Estimated by a model fitted to DFT

| Compound | Functional | Remark | Work of separation [J/m²] |
|---|---|---|---|
| YPt3(100)/ScS(100) junction | ML-predicted r²SCAN+rVV10 | - | 2.89 |
| InGaSb2(001) [zincblende (100)]/Ba3P4(100) junction | ML-predicted r²SCAN+rVV10 | - | 0.84 |
| Nb3Au(100)/Cs2SnCl6(111) junction | ML-predicted r²SCAN+rVV10 | this method failed a lab check: work of separation | 1.75 |
| NdRhO3(001)/CuBS2(110) junction | ML-predicted r²SCAN+rVV10 | - | 0.92 |
| Hf2N2S(01-11)/hexagonal CdS(11-20) junction | ML-predicted r²SCAN+rVV10 | - | 0.44 |
| P6/mmm ScB2(11-20) on P-3m1 CaI2(0001) | ML-predicted r²SCAN+rVV10 | this method failed a lab check: work of separation | 0.31 |
| bcc W(110)/PdTe2(0001) junction | ML-predicted r²SCAN+rVV10 | - | 2.43 |
| PtGe(001)/ZrRu(100) junction | ML-predicted r²SCAN+rVV10 | - | 3.65 |
| Sc2C(10-10)/BaPdS2(110) junction | ML-predicted r²SCAN+rVV10 | this method failed a lab check: work of separation | 2.44 |
| Cd(0001)/Ti8C5(0001) junction | ML-predicted r²SCAN+rVV10 | - | 3.19 |
| YPd3(110)/FeNi3(110) junction | ML-predicted r²SCAN+rVV10 | - | 3.41 |
| V2C(111)/PtCoO2(01-12) junction | ML-predicted r²SCAN+rVV10 | - | 3.78 |
| PtSn2(111)/Ca4As2O(001) junction | ML-predicted r²SCAN+rVV10 | this method failed a lab check: work of separation | 0.83 |
| Ag(100)/ScPdSb(110) junction | ML-predicted r²SCAN+rVV10 | this method failed a lab check: work of separation | 1.84 |
| I4/m Ta4N5(001) on Fm-3m ZrN(100) | ML-predicted r²SCAN+rVV10 | - | 2.83 |
| orthorhombic BaTiO3(010)/perovskite CaSnO3(001) junction | ML-predicted r²SCAN+rVV10 | - | 2.72 |